# Predictions of a model fitted to DFT for real and hypothetical materials

We ran ML-r²SCAN+rVV10 with HSE06 band edges on indium(101) bonded to lanthanum scandate (001) and found that its n-type barrier height is 2.22 eV.